Estimates from a network trained on simulations (not simulated directly):

trigonal Bi2AuNi (space group #164) by ML-r2SCAN → ω_p 5.96 eV
Sc2In12Ir6Rh3 (space group P3m1) by ML-r2SCAN → ω_p 3.53 eV
cubic GaMn5S8 (space group #216) by ML-r2SCAN+rVV10 → ω_p 1.76 eV
hexagonal Sn5Ca (space group #191) by ML-r2SCAN → ω_p 7.08 eV
orthorhombic TaGe (space group #59) by ML-r2SCAN → ω_p 3.91 eV
tetragonal Pt2IrZn5MgCa3 (space group #123) by ML-r2SCAN → ω_p 4.24 eV
monoclinic WMg5P6 (space group #12) by ML-r2SCAN → ω_p 2.31 eV
monoclinic Pd8V2Zr (space group #12) by ML-r2SCAN → ω_p 2.18 eV
tetragonal Pd32Mn2Pa3Li3 (space group #129) by ML-r2SCAN → ω_p 3.14 eV
Pr4Mn2Si5 (space group P-3m1) by ML-r2SCAN → ω_p 1.76 eV
orthorhombic Au3Cu3Pd2 (space group #71) by ML-r2SCAN → ω_p 6.24 eV
monoclinic Ir2Pt2Sn (space group #12) by ML-r2SCAN → ω_p 4.14 eV